SrSn(PO4)2 (C2/c), Al on Sn's site by ML-r2SCAN with HSE06 band edges (remark: further charges may be stable) => (0/-1) charge transition level above the VBM 1.8 eV
Ca$_{14}$Hf$_{7}$InPd$_{4}$Pt$_{17}$ (Immm) by ML-r²SCAN => predicted E$_{g}$ 0.0 eV
tantalum niobium antimonide Ta$_{3}$Nb$_{2}$Sb$_{15}$ (P4/mmm) by ML-r²SCAN => compression modulus 90 GPa
C$_{6}$H$_{10}$O$_{5}$ (C2), (100)-oriented surface, from the bulk band edges by ML-HSE06 => ionization energy 6.9 eV